# Machine-learning estimates for real and hypothetical materials (not first-principles results)

When Rb₈In₄Sb₃P₉ (P4/mmm, No. 123) (temp. 300 K) is calculated with ML-r²SCAN+rVV10, the median vg (heat carriers) is 1.5 km s⁻¹.